Estimates from a network trained on simulations (not first-principles results):

We ran ML-r2SCAN with hybrid band edges on a-AlTaO4 on top of Ga2AsP (remark: a learned potential made the glass; this method failed a lab check) and found that its electron tunneling barrier is 1.25 eV.
We ran ML-r2SCAN with hybrid band edges on a-GaO1.09N0.27 on top of single-layer MoSe2 (remark: a learned potential made the glass; this method failed a lab check) and found that its electron tunneling barrier is -0.27 eV.
We ran ML-r2SCAN with hybrid band edges on a-Ca0.8Lu0.2O1.1 on top of GaN (remark: a learned potential made the glass; this method failed a lab check) and found that its electron tunneling barrier is 1.06 eV.
When amorphous Al0.9Ti0.1O1.55 on 4H-SiC is calculated with ML-r2SCAN with hybrid band edges (remark: a learned potential made the glass; this method failed a lab check), the electron tunneling barrier is 0.72 eV.
When a-Sc0.8Ge0.2O1.5 on top of 4H-SiC is calculated with ML-r2SCAN with hybrid band edges (remark: a learned potential made the glass; this method failed a lab check), the electron tunneling barrier is 0.67 eV.
When a-Ge0.6Hf0.4O2 on top of 4H-SiC is calculated with ML-r2SCAN with hybrid band edges (remark: a learned potential made the glass; this method failed a lab check), the electron tunneling barrier is 0.46 eV.
We ran ML-r2SCAN with hybrid band edges on a-Si0.7Ge0.3O2 on top of InGaAs2 (remark: a learned potential made the glass; this method failed a lab check) and found that its electron tunneling barrier is 3.58 eV.
When amorphous Si0.6B0.4O1.8 on SiGe is calculated with ML-r2SCAN with hybrid band edges (remark: a learned potential made the glass; this method failed a lab check), the electron tunneling barrier is 3.93 eV.
When a-B0.7La0.3O1.5 on top of GaN is calculated with ML-r2SCAN with hybrid band edges (remark: a learned potential made the glass; this method failed a lab check), the electron tunneling barrier is 3.33 eV.
We ran ML-r2SCAN with hybrid band edges on a-Ta0.6Zn0.4O1.63N0.18 on top of 4H-SiC (remark: a learned potential made the glass; this method failed a lab check) and found that its electron tunneling barrier is 0.22 eV.
When a-Si0.8Y0.2O1.9 on top of InAlAs2 is calculated with ML-r2SCAN with hybrid band edges (remark: a learned potential made the glass; this method failed a lab check), the electron tunneling barrier is 2.96 eV.
We ran ML-r2SCAN with hybrid band edges on a-Ge0.7Hf0.3O1.71Ga0.19 on top of InP (remark: a learned potential made the glass; this method failed a lab check) and found that its electron tunneling barrier is 1.61 eV.
We ran ML-r2SCAN with hybrid band edges on a-Al0.7Hf0.3O1.2N0.3 on top of 4H-SiC (remark: a learned potential made the glass; this method failed a lab check) and found that its electron tunneling barrier is 0.77 eV.
When amorphous Sc0.6Mg0.4O0.95N0.24 on monolayer WS2 is calculated with ML-r2SCAN with hybrid band edges (remark: a learned potential made the glass; this method failed a lab check), the electron tunneling barrier is 2.51 eV.
When a-Ge0.9Al0.1O1.95 on top of 4H-SiC is calculated with ML-r2SCAN with hybrid band edges (remark: a learned potential made the glass; this method failed a lab check), the electron tunneling barrier is 0.08 eV.
When amorphous Sm0.6Ti0.4O1.7 on 4H-SiC is calculated with ML-r2SCAN with hybrid band edges (remark: a learned potential made the glass; this method failed a lab check; 4f levels left out), the electron tunneling barrier is -0.08 eV.
We ran ML-r2SCAN with hybrid band edges on a-SiO1.22N0.52 on top of SiGe (remark: a learned potential made the glass; this method failed a lab check) and found that its electron tunneling barrier is 3.07 eV.
When a-Hf0.6Zr0.4O2 on top of single-layer WSe2 is calculated with ML-r2SCAN with hybrid band edges (remark: a learned potential made the glass; this method failed a lab check), the electron tunneling barrier is 1.31 eV.
When a-In2Si2O7 on top of GaSb is calculated with ML-r2SCAN with hybrid band edges (remark: a learned potential made the glass; this method failed a lab check), the electron tunneling barrier is 0.58 eV.
We ran ML-r2SCAN with hybrid band edges on a-Be0.9Hf0.1O1.1 on top of single-layer MoS2 (remark: a learned potential made the glass; this method failed a lab check) and found that its electron tunneling barrier is 3.59 eV.
We ran ML-r2SCAN with hybrid band edges on a-Ta0.9La0.1O1.75N0.44 on top of GaAs (remark: a learned potential made the glass; this method failed a lab check) and found that its electron tunneling barrier is 0.89 eV.
We ran ML-r2SCAN with hybrid band edges on a-Al0.7La0.3O1.5 on top of Si (remark: a learned potential made the glass; this method failed a lab check) and found that its electron tunneling barrier is 1.83 eV.
When amorphous B0.6Hf0.4O1.7 on 4H-SiC is calculated with ML-r2SCAN with hybrid band edges (remark: a learned potential made the glass; this method failed a lab check), the electron tunneling barrier is 1.82 eV.
When a-In0.7Ti0.3ON0.43 on top of GaN is calculated with ML-r2SCAN with hybrid band edges (remark: a learned potential made the glass; this method failed a lab check), the electron tunneling barrier is -0.93 eV.